Surrogate-model predictions

Q: What does estimated HSE06 give for interstitial Na beside Cu at a Ga site in zinc-blende GaAs (remark: shallow levels aren't counted)?
A: The E(0/-1) − E_VBM is 0.16 eV.

Task: estimate the estimated HSE06 result for Si at the Al position adjacent to an interstitial vanadium atom in w-aluminum nitride (remark: shallow levels aren't counted).
Answer: (-1/-2) level relative to the valence band maximum 5.54 eV

Task: estimate the surrogate HSE06 result for one Ba atom in place of a host Zr atom and a single Ti atom replacing Zr side by side in baddeleyite (ZrO2) (remark: shallow levels aren't counted).
Answer: ε(0/-2) − E_V 1.75 eV

Task: estimate the ML-predicted HSE06 result for interstitial C next to interstitial Mn in c-Si (remark: shallow levels aren't counted).
Answer: ε(0/-1) above the valence band maximum 1.04 eV

Q: What does ML-predicted HSE06 give for phosphorus substituting for hafnium next to a copper interstitial in monoclinic HfO2 (remark: shallow levels aren't counted)?
A: The thermodynamic charge transition level (+2/0) from the valence band is 3.59 eV.

Task: estimate the ML-estimated HSE06 result for the Be interstitial directly beside an extra F atom between lattice sites in diamond (C) (remark: shallow levels aren't counted).
Answer: energy of the 0/-1 transition above the valence band top 4.61 eV

Task: estimate the ML-predicted HSE06 result for Sn on Ge's site next to interstitial vanadium (V, which isn't a vacancy) in zinc-blende SiGe [F-43m] (an ordered alloy) (remark: shallow levels aren't counted).
Answer: transition level ε(2+/1+) measured from the VBM 0.25 eV

Task: estimate the ML-estimated HSE06 result for Co substituting for Si directly beside one Ga atom in place of a host Si atom in 3C-SiC (remark: shallow levels aren't counted).
Answer: transition level for 0/-1 relative to the VBM 1.21 eV

Q: What does ML-HSE06 give for a complex of C on the Si site and Cd in place of one Si atom in α-quartz SiO2 (remark: shallow levels aren't counted)?
A: The -1/-2 charge-state transition energy above the VBM is 3.19 eV.

Task: estimate the ML-predicted HSE06 result for As on the Te sublattice next to Zr at a site normally held by Zn in zinc-blende ZnTe (remark: shallow levels aren't counted).
Answer: +1/-1 thermodynamic level (from VBM) 1.64 eV

Q: What does ML-estimated HSE06 give for the Al_Hf-H_i complex in hafnon, HfSiO4 (remark: shallow levels aren't counted)?
A: The +1/0 level, VBM-referenced is 0.21 eV.

Q: What does surrogate HSE06 give for P on N's site next to interstitial Cr in wurtzite GaN (remark: shallow levels aren't counted)?
A: The ε(+3/+2) above the valence band maximum is 0.66 eV.

Q: What does estimated HSE06 give for Ga substituting for Ge paired with interstitial C in diamond-cubic Ge [Fd-3m] (remark: shallow levels aren't counted)?
A: The E(0/-1) − E_VBM is 0.49 eV.

Task: estimate the ML-HSE06 result for K at an interstitial site with the C_i defect as its nearest neighbour in zinc-blende ZnSe (remark: shallow levels aren't counted).
Answer: ε(+2/+1) − E_V 0.26 eV

Task: estimate the estimated HSE06 result for the Ge_Zr substitutional defect immediately neighbouring the W-on-Hf substitution in Hf0.5Zr0.5O2 in hafnia's polar orthorhombic form, with Hf and Zr in alternate (001) planes (remark: shallow levels aren't counted).
Answer: thermodynamic +2/+1 level above the valence band 3.23 eV

Task: estimate the ML-HSE06 result for the Zr_Al-K_i complex in θ-Al2O3 [C2/m] (remark: shallow levels aren't counted).
Answer: thermodynamic +1/0 level above the valence band 5.05 eV

Task: estimate the estimated HSE06 result for the nearest-neighbour pair of Si on the B sublattice and Y substituting for B in BN [F-43m] (remark: shallow levels aren't counted).
Answer: thermodynamic +1/-1 level above the valence band 5.25 eV

Task: estimate the surrogate HSE06 result for a magnesium atom occupying a boron site next to tantalum substituting for boron in zinc-blende BAs (remark: shallow levels aren't counted).
Answer: 0/-1 charge-state transition energy above the VBM 1.65 eV

Q: What does ML-estimated HSE06 give for the first-neighbour pair formed by Ag on the W sublattice and an interstitial Na atom in bulk 2H-WS2 (remark: shallow levels aren't counted)?
A: The ε(-1/-2) referenced to the valence band edge is 0.85 eV.

Task: estimate the ML-HSE06 result for a single N atom replacing O and one Cl atom in place of a host O atom side by side in bixbyite In2O3 (remark: shallow levels aren't counted).
Answer: transition level above valence band (+4/+3) 0.82 eV

Q: What does estimated HSE06 give for Si at a site normally held by Sc as a nearest neighbour of Na at an interstitial site in bixbyite Sc2O3 (remark: shallow levels aren't counted)?
A: The thermodynamic +2/0 level above the valence band is 4.64 eV.

Task: estimate the surrogate HSE06 result for the Cl_S-Ni_Mo complex in bulk 2H-MoS2 (remark: shallow levels aren't counted).
Answer: energy of the -1/-2 transition above the valence band top 1.03 eV

Q: What does ML-HSE06 give for a complex of the N monovacancy and the Hf-on-Si substitution at nearest-neighbour separation in β-Si3N4 (remark: shallow levels aren't counted)?
A: The ε(-2/-3) above the valence band maximum is 5.2 eV.

Q: What does surrogate HSE06 give for a Li interstitial paired with a N interstitial in monoclinic Ga2O3 (remark: shallow levels aren't counted)?
A: The transition level above valence band (+1/0) is 2.12 eV.

Task: estimate the estimated HSE06 result for a nearest-neighbor pair of interstitial potassium and a sulfur atom occupying an oxygen site in hexagonal La2O3 (remark: shallow levels aren't counted).
Answer: transition level above valence band (+3/+1) 1.93 eV

Task: estimate the ML-HSE06 result for substitutional N on the S site paired with a vacancy on the S sublattice at nearest-neighbour distance in zinc-blende ZnS [F-43m] (remark: shallow levels aren't counted).
Answer: +1/-1 ionization level above the VBM 1.99 eV

Q: What does ML-HSE06 give for N on O's site next to Sc on Al's site in rhombohedral LaAlO3 [R-3c] (remark: shallow levels aren't counted)?
A: The energy of the +3/+1 transition above the valence band top is 1.31 eV.

Task: estimate the ML-HSE06 result for a complex of N in place of one O atom and a Ni_i interstitial in zircon, ZrSiO4 (remark: shallow levels aren't counted).
Answer: transition level above valence band (+7/+3) 0.3 eV

Q: What does ML-predicted HSE06 give for substitutional bromine on the oxygen sublattice next to a nitrogen interstitial in rock-salt MgO (remark: shallow levels aren't counted)?
A: The 0/-2 ionization level above the VBM is 6.51 eV.

Task: estimate the surrogate HSE06 result for a nearest-neighbor pair of a Cu interstitial and a Cl atom at an interstitial site in rutile TiO2 (remark: shallow levels aren't counted).
Answer: (+4/+3) level measured from the valence band maximum 0.31 eV